Estimated by a model fitted to DFT

ML-r²SCAN+rVV10 run on D022 NbGa3 (112) grown on orthorhombic Ru2Si (010) finished: interface separation energy = 3.7 J m⁻²